Surrogate-model predictions

According to surrogate HSE06, the La_Ge-Feᵢ associate in α-germanium has a binding energy Eb (Fermi energy at mid-gap, isolated defects minus complex) of 0.64 eV. At the ML-predicted HSE06 level, Ca on Si's site next to Cd on Si's site in beta-Si3N4 (P63/m) shows a binding energy Eb ((Ca_Si-Cd_Si)⁰ from Ca_Si⁰ + Cd_Si⁰, isolated defects minus complex) of 1.3 eV. According to ML-predicted HSE06, the B_In-Fᵢ associate in c-indium(III) oxide has a binding energy Eb ((B_In-Fᵢ)⁺¹ from B_In⁺¹ + Fᵢ⁰, isolated defects minus complex) of 0.86 eV. At the estimated HSE06 level, S on O's site next to a vacancy of O in HfZrO4 (Pc) (an ordered alloy) shows a binding energy Eb ((S_O-V_O)⁺⁶ from S_O⁺⁴ + V_O⁺², isolated defects minus complex) of -0.29 eV. According to ML-estimated HSE06, the V_O-Liᵢ associate in hexagonal lanthana has a binding energy Eb ((V_O-Liᵢ)⁺² from V_O⁺¹ + Liᵢ⁺¹, isolated defects minus complex) of -0.06 eV. At the ML-predicted HSE06 level, Bi on Si's site next to Mg on Si's site in 4H-SiC (P63mc) shows a binding energy Eb ((Bi_Si-Mg_Si)⁻¹ from Bi_Si⁺¹ + Mg_Si⁻², isolated defects minus complex) of 1.01 eV. According to surrogate HSE06, Se on S's site next to Si on S's site in 2H-WS2 (P63/mmc) has a binding energy Eb ((Se_S-Si_S)⁻¹ from Se_S⁰ + Si_S⁻¹, isolated defects minus complex) of 0.02 eV. According to ML-HSE06, the Ge_Ga-Na_Ga associate in alpha-gallium nitride has a binding energy Eb (neutral defects, isolated defects minus complex) of 3.3 eV.